Rough figures, taken from calculations and perturbed at random.

Entry for vacancy-mediated Nb diffusion on the Pt sublattice in Pt (remark: The lowest form has the vacancy as far from the guest as the definition allows, so they may repel, and be kept together only by the definition): approximate r2SCAN solute-vacancy binding energy (positive = attractive) = about 0.08 eV.
Evaluating the (2-/-) thermodynamic transition level above the valence band edge for F on O's site next to Sc on Hf's site in monoclinic HfO2 (P21/c) (remark: at or just beyond a band edge in HSE06) with approximate PBE0 gives about 6.0 eV.
The approximate HSE06 value of the metastable (0/+) thermodynamic transition level above the valence band edge for Ge on Al's site next to La on Al's site in α-Al2O3 (R-3c) is 6.33 eV.
The entry for Fe substituting for Ga or In at the In₀.₂₅Ga₀.₇₅As/GaAs(001) interface (1.56×10¹⁴ cm⁻²) records the approximate HSE06 dopant energy at the interface relative to that in bulk In₀.₂₅Ga₀.₇₅As as about 0.0 eV.
Within approximate HSE06 + SOC, the ΔE_v (first layer relative to the second layer) for the InAsP (P fraction 0.5)/InGaAs (In fraction 0.625) heterojunction grown on InP(001) comes to about -0.2 eV.
What does approximate HSE06 give for the dopant energy at the interface relative to that in bulk In₀.₅Ga₀.₅P of interfacial P-site Bi in the In₀.₅Al₀.₅P/In₀.₅Ga₀.₅P(001) heterostructure (1.55×10¹⁴ cm⁻²)? about 0.03 eV.
The work of separation W_sep that approximate r2SCAN+rVV10 assigns to BaTe₂ (100) on a Na₄OI₂ (001) substrate is about 0.27 J/m2.
The predicted ΔE_v (first layer relative to the second layer) for the AlAs/InAlAs (In fraction 0.125) heterojunction grown on GaP₀.₅Sb₀.₅(001), using approximate HSE06 + SOC, is 0.0 eV.
Using approximate r2SCAN+rVV10 with HSE06 band edges, we find that the hole Schottky barrier for HoHg (110)/cubic ZnS (110) (remark: this method failed a lab check: a barrier's change between two metals on one substrate; 4f levels left out) is about 2.7 eV.
The approximate HSE06 binding energy (energy cost of separating the pair) for neutral defects for N on Se's site next to a vacancy of Zn in zinc-blende ZnSe (F-43m) (remark: the host may rearrange around N_Se–v_Zn(0); N_Se–v_Zn can rearrange into a lower defect) is 0.9 eV.
Note that the approximate r2SCAN+rVV10 with HSE06 band edges ΔE_v (bottom layer relative to the top layer) for a WTeSe/PtTe₂ heterobilayer (remark: this method failed a lab check: barrier for holes) is 1.02 eV.
The approximate r2SCAN+rVV10 with HSE06 band edges ΔE_v (bottom layer relative to the top layer) for a MoTeS/HfSe₂ heterobilayer (remark: this method failed a lab check: barrier for holes) is 0.3 eV.
Next is Al-doped Ti at 800 K, where approximate r2SCAN puts the segregation energy at the most favorable site at -0.2 eV.
Within the approximate r2SCAN+rVV10 approximation, the work of separation W_sep for Hf (101̄0) on a BaSe (100) substrate (remark: this method failed a lab check: work of separation) takes the value 1.3 J/m2.
According to approximate r2SCAN, the 3D migration barrier for interstitial Sn (Snᵢ) diffusion in corundum Al₂O₃ (charge state 0) (remark: In r2SCAN a form with the displaced host atom further from the guest, or the host further rearranged, lies up to 0.4 eV below the lowest compact form) equals 2.27 eV.
